README: all listed values are machine-learned estimates of what the stated method would give and should not be cited as calculations or measurements. Some random noise has been added.

According to surrogate r2SCAN, the bulk-to-interface transfer energy (dopant energy at the best interface site minus that in the semiconductor) for the Sc5Sn3/Si(001) heterointerface hosting P at a site normally held by Si (remark: an idealized interface) equals about -1.61 eV.
Within the surrogate HSE06 approximation, the defect-pair binding energy (all species neutral, positive for attraction) for Hf0.5Zr0.5O2 in hafnia's polar orthorhombic form, with Hf and Zr in alternate (001) planes with one Na atom in an interstitial position sitting right next to As at a site normally held by O takes the value 2.8 eV.
In the case of Fe(110) deposited over 6.0e14 atoms/cm² of N on Co-ended FeSi-type CoSi(111) (remark: this method has passed no lab check, and failed one on pairs that react), the work of separation from surrogate r2SCAN+rVV10 is 2.37 J/m².
We consider an extra Ag atom between lattice sites and Sc occupying one Be site on neighbouring sites in wurtzite BeO, for which the surrogate HSE06 neutral complex binding energy is 0.8 eV.
We consider the Ru_Hf substitutional defect paired with one Te atom in place of a host O atom at nearest-neighbour distance in HfSiO4, for which the surrogate HSE06 pair binding energy (neutral charge states, negative if unbound) is 3.0 eV.
The table lists the surrogate r2SCAN relaxed work of separation for Ir(111)/Na2O(111) (antifluorite structure) with 1.2e15 atoms/cm² of O between film and substrate (remark: not checked against measurements) as 0.8 J/m2.
For reference, the surrogate HSE06 interstitial binding energy (relative to the existing neutral cluster and a distant neutral interstitial, positive if bound) for Cr at an interstitial site held at a vacancy whose nearest neighbours include one As in germanium is 3.34 eV.
